Estimated by a model fitted to DFT

zinc-blende ZnSe in F-43m, Ga on Zn's site next to interstitial H by estimated HSE06 (remark: shallow levels aren't counted) => CBM-referenced depth of ε(+2/0) 1.32 eV
zinc-blende ZnS in F-43m, substitutional Cu on the Zn site with Y on the Zn sublattice as its nearest neighbour by estimated HSE06 (remark: shallow levels aren't counted) => +1/0 transition level relative to the CBM (downward) 2.88 eV
InGaZnO4 in P2/m, P on In's site next to Ta on Zn's site, an ordered alloy by ML-estimated HSE06 (remark: shallow levels aren't counted) => +2/+1 thermodynamic level below the CBM 0.16 eV
alpha-quartz SiO2, nearest-neighbour configuration of the N_O substitutional defect and Be substituting for Si by surrogate HSE06 (remark: shallow levels aren't counted) => +1/0 thermodynamic level below the CBM 5.7 eV